## amorphous Zr0.9Tb0.1O1.95 on GaN
ML-r²SCAN with hybrid band edges results
remark: a learned potential made the glass; this method failed a lab check; 4f levels left out
electron barrier height: 1.33 eV

## a-Ge$_{0.8}$Ta$_{0.2}$O$_{2.1}$–GaN interface
ML-r²SCAN with hybrid band edges results
remark: a learned potential made the glass; this method failed a lab check
electron barrier height: 1.26 eV

## a-Sr$_{0.5}$Ti$_{0.5}$O$_{0.91}$N$_{0.39}$–GaN interface
ML-r²SCAN with hybrid band edges results
remark: a learned potential made the glass; this method failed a lab check
electron barrier height: 1.31 eV

## a-Ti$_{0.9}$B$_{0.1}$O$_{1.95}$–InAs interface
ML-r²SCAN with hybrid band edges results
remark: a learned potential made the glass; this method failed a lab check
electron barrier height: 2.00 eV

## a-Si$_{0.9}$Al$_{0.1}$N$_{1.3}$–Si interface
ML-r²SCAN with hybrid band edges results
remark: a learned potential made the glass; this method failed a lab check
electron barrier height: 1.57 eV

## a-Mg$_{0.7}$Hf$_{0.3}$O$_{1.3}$–4H-SiC interface
ML-r²SCAN with hybrid band edges results
remark: a learned potential made the glass; this method failed a lab check
electron barrier height: 0.35 eV

## a-Y$_{0.9}$Ge$_{0.1}$O$_{1.29}$C$_{0.14}$–GaN interface
ML-r²SCAN with hybrid band edges results
remark: a learned potential made the glass; this method failed a lab check
electron barrier height: 1.36 eV

## amorphous Tm2Sn2O7 on 4H-SiC
ML-r²SCAN with hybrid band edges results
remark: a learned potential made the glass; this method failed a lab check; 4f levels left out
electron barrier height: -1.12 eV

## a-Ge$_{0.9}$Mg$_{0.1}$O$_{1.9}$–GaN interface
ML-r²SCAN with hybrid band edges results
remark: a learned potential made the glass; this method failed a lab check
electron barrier height: 0.96 eV

## a-Sc$_{0.6}$Si$_{0.4}$O$_{1.03}$N$_{0.44}$–4H-SiC interface
ML-r²SCAN with hybrid band edges results
remark: a learned potential made the glass; this method failed a lab check
electron barrier height: 1.10 eV

## amorphous Sn0.7In0.3O1.85 on 4H-SiC
ML-r²SCAN with hybrid band edges results
remark: a learned potential made the glass; this method failed a lab check
electron barrier height: -1.85 eV

## a-Ge$_{0.6}$Si$_{0.4}$O$_2$–single-layer MoS$_2$ interface
ML-r²SCAN with hybrid band edges results
remark: a learned potential made the glass; this method failed a lab check
electron barrier height: 1.63 eV

## a-I$_{0.6}$Zr$_{0.4}$O$_{2.3}$–4H-SiC interface
ML-r²SCAN with hybrid band edges results
remark: a learned potential made the glass; this method failed a lab check
electron barrier height: 0.43 eV

## amorphous NdYO3 on GaN
ML-r²SCAN with hybrid band edges results
remark: a learned potential made the glass; this method failed a lab check; 4f levels left out
electron barrier height: 1.40 eV

## a-Hf$_{0.8}$Si$_{0.2}$O$_2$–GaN interface
ML-r²SCAN with hybrid band edges results
remark: a learned potential made the glass; this method failed a lab check
electron barrier height: 2.31 eV

## a-Ga$_{0.6}$Y$_{0.4}$O$_{1.5}$–4H-SiC interface
ML-r²SCAN with hybrid band edges results
remark: a learned potential made the glass; this method failed a lab check
electron barrier height: -0.41 eV

## amorphous Pr0.5Si0.5O1.27N0.32 on 4H-SiC
ML-r²SCAN with hybrid band edges results
remark: a learned potential made the glass; this method failed a lab check; 4f levels left out
electron barrier height: 1.31 eV

## a-Ho$_{0.6}$Hf$_{0.4}$O$_{1.7}$–GaN interface
ML-r²SCAN with hybrid band edges results
remark: a learned potential made the glass; this method failed a lab check; 4f levels left out
electron barrier height: 1.62 eV

## a-P$_{0.6}$Si$_{0.4}$O$_{2.3}$–GaN interface
ML-r²SCAN with hybrid band edges results
remark: a learned potential made the glass; this method failed a lab check
electron barrier height: 4.55 eV

## a-Si$_{0.6}$Sc$_{0.4}$O$_{1.8}$–GaSb interface
ML-r²SCAN with hybrid band edges results
remark: a learned potential made the glass; this method failed a lab check
electron barrier height: 3.17 eV

## a-Sc$_{0.8}$Hf$_{0.2}$O$_{1.6}$–InAlAs$_2$ interface
ML-r²SCAN with hybrid band edges results
remark: a learned potential made the glass; this method failed a lab check
electron barrier height: 1.83 eV

## amorphous Be2Tm2O5 on Ga2AsP
ML-r²SCAN with hybrid band edges results
remark: a learned potential made the glass; this method failed a lab check; 4f levels left out
electron barrier height: 2.06 eV

## amorphous Si1O0.8N0.8 on Ge
ML-r²SCAN with hybrid band edges results
remark: a learned potential made the glass; this method failed a lab check
electron barrier height: 3.46 eV

## a-BeO–single-layer MoSe$_2$ interface
ML-r²SCAN with hybrid band edges results
remark: a learned potential made the glass; this method failed a lab check
electron barrier height: 3.61 eV

## a-Lu$_{0.9}$Y$_{0.1}$O$_{1.5}$–GaN interface
ML-r²SCAN with hybrid band edges results
remark: a learned potential made the glass; this method failed a lab check
electron barrier height: 1.28 eV

## a-Al$_{0.8}$P$_{0.2}$O$_{1.7}$–4H-SiC interface
ML-r²SCAN with hybrid band edges results
remark: a learned potential made the glass; this method failed a lab check
electron barrier height: 1.73 eV

## a-In$_2$Mg$_2$O$_5$–GaN interface
ML-r²SCAN with hybrid band edges results
remark: a learned potential made the glass; this method failed a lab check
electron barrier height: -1.00 eV

## a-Al$_{0.7}$Dy$_{0.3}$O$_{1.5}$–4H-SiC interface
ML-r²SCAN with hybrid band edges results
remark: a learned potential made the glass; this method failed a lab check; 4f levels left out
electron barrier height: 0.83 eV

## amorphous Zn0.9Hf0.1O1.1 on monolayer WS2
ML-r²SCAN with hybrid band edges results
remark: a learned potential made the glass; this method failed a lab check
electron barrier height: 0.39 eV

## amorphous Al0.7Be0.3O1.35 on GaN
ML-r²SCAN with hybrid band edges results
remark: a learned potential made the glass; this method failed a lab check
electron barrier height: 2.72 eV

## a-Ta$_{0.6}$Al$_{0.4}$O$_{2.1}$–GaN interface
ML-r²SCAN with hybrid band edges results
remark: a learned potential made the glass; this method failed a lab check
electron barrier height: 1.77 eV

## a-In$_{0.7}$Ta$_{0.3}$O$_{1.8}$–GaN interface
ML-r²SCAN with hybrid band edges results
remark: a learned potential made the glass; this method failed a lab check
electron barrier height: -0.50 eV